formula, symmetry, case, theory, remark, "defect formation energy ΔHD,q (q = +1, EF = EV) [eV]"
Ag2 Ge1 Hg1 S4, "Pc, No. 7", "F(S) defect, growth conditions giving the lowest defect formation energy", ML-r2SCAN with HSE06 band edges, further charges may be stable, -0.3